Surrogate-model predictions

| crystal | theory | remark | work of separation [J/m²] |
|---|---|---|---|
| orthorhombic BaZnOS(110) with a hexagonal Ti2InN(10-10) overlayer | ML-predicted r2SCAN+rVV10 | this method failed a lab check: work of separation | 1.7 |
| monoclinic MgV2O6(001) with a cubic Si(110) overlayer | ML-predicted r2SCAN+rVV10 | - | 1 |
| fcc Co(111) with an orthorhombic Pd2B(010) overlayer | ML-predicted r2SCAN+rVV10 | - | 3.22 |
| cubic TiRu(100) with a trigonal Ta2C(0001) overlayer | ML-predicted r2SCAN+rVV10 | - | 5.57 |
| P63/mmc TaS2(0001) on Im-3m V(111) | ML-predicted r2SCAN+rVV10 | - | 3.27 |
| kesterite Cu2ZnSnS4(100) with a L12 ScRh3(100) overlayer | ML-predicted r2SCAN+rVV10 | this method failed a lab check: work of separation | 2.86 |
| R-3m Bi(01-15) on P63mc MgTe(10-10) | ML-predicted r2SCAN+rVV10 | this method failed a lab check: work of separation | 0.43 |
| Cu(001)–ZnO(11−20) (wurtzite type) interface | ML-predicted r2SCAN+rVV10 | this method failed a lab check: a work of adhesion's change between two substrates | 1.52 |
| orthorhombic RuSb2(010) with a tetragonal CuInS2(101) overlayer | ML-predicted r2SCAN+rVV10 | - | 0.82 |
| hexagonal Dy(10-10) with a monoclinic Nb6C5(11-1) overlayer | ML-predicted r2SCAN+rVV10 | - | 3.37 |
| tetragonal WB(001) with an orthorhombic Pd3S(110) overlayer | ML-predicted r2SCAN+rVV10 | - | 3.03 |
| hexagonal BaAg5(0001) with a hexagonal WC(10-10) overlayer | ML-predicted r2SCAN+rVV10 | - | 2.42 |